Hf3 Hg2 Mg4 N18 Ta9 in No. 12 was studied in ML-r²SCAN, where its estimated bandgap equals 0.0 eV.